- tetragonal BaZrN2(001)/rhombohedral NaLuS2(0001) heterostructure: ML-r2SCAN+rVV10 with HSE06 band edges VBO (BaZrN2 relative to NaLuS2) 1.6 eV
- Zn5TeS6 (space group C2/c, no. 15): ML-r2SCAN+rVV10 shear modulus μ 25 GPa
- CaSc2HfS6 (space group R3, no. 146): ML-DFT-r2SCAN bulk modulus B 77 GPa
- (112) MnSi2O6 surface (space group P-1, no. 2): ML-DFT-r2SCAN ionization potential 7.9 eV
- ML ZrSe2/TiN(100) interface: ML-r2SCAN+rVV10 unrelaxed W_sep 1.0 J/m^2
- SrCa2Zn3 (space group P4/mmm, no. 123): ML-DFT-r2SCAN ħω_p 5.3 eV
- (100) Ti6Mn16Ge7 surface (space group Fm-3m, no. 225): ML-DFT-r2SCAN surface formation energy 1.7 J/m^2
- amorphous Si0.75Sc0.25O1.228N0.431: ML-DFT-r2SCAN (remark: a learned potential made the glass) formation energy E_f -2.5 eV atom⁻¹
- amorphous 90ZrO2–10ZnO (mol%): ML-DFT-r2SCAN (remark: a learned potential made the glass) total dielectric constant (electronic + ionic) 24
- ML phosphorene/Ti3C2Cl2 interface: ML-r2SCAN+rVV10 unrelaxed W_sep 0.3 J/m^2
- orthorhombic La3TaO7(001) grown on orthorhombic MgB4(101), fit 2: ML-r2SCAN+rVV10 (remark: this method failed a lab check) work of separation W_sep 2.1 J/m^2
- amorphous 78.8SiO2–17Sc2O3–4.2Ta2O5 (mol%): an ML model of a learned potential mass density (ρ) 2.9 g/cm3
- Cs20Li2Ag8BiNb9Te40 (space group F222, no. 22): ML-r2SCAN+rVV10 heat of formation -0.8 eV atom⁻¹
- ML GeSe/Rh(111) interface: ML-r2SCAN+rVV10 unrelaxed W_sep 2.4 J/m^2
- AgYCr2O8 (space group I-4m2, no. 119): ML-DFT-r2SCAN electronic dielectric constant 5.0
- Sc5PdZn4 (space group P4/mmm): ML-DFT-r2SCAN shear modulus μ 47 GPa
- (0001) MnCl2 surface (space group P-3m1, no. 164): ML-DFT-r2SCAN ionization potential 7.0 eV
- MgIn2VO6 (space group P1): ML-DFT-HSE06 predicted VBM–CBM gap 2.7 eV
- Cs2Hg3Ge2S8 (space group P-1, no. 2), T = 300 K: ML-r2SCAN+rVV10 isotopically pure lattice thermal conductivity 0.4 W/m·K
- monolayer BiOCl on Pb(111): ML-r2SCAN+rVV10 with HSE06 band edges (remark: this method failed a lab check) n-type Schottky barrier height -0.3 eV
- ScGa2 on Si(001), with interfacial In: ML-r2SCAN with HSE06 band edges (remark: this method failed a lab check) n-type Schottky barrier height 0.2 eV
- Y4Ni3Ir (space group Pmm2, no. 25): ML-DFT-r2SCAN bulk resistivity at room temperature 32 micro-ohm cm
- Ca2ZnAl2 (space group C2/c, no. 15): ML-DFT-r2SCAN predicted VBM–CBM gap 0.0 eV
- HfAl5InNi3 (space group R-3m, no. 166): ML-DFT-r2SCAN bulk modulus B 125 GPa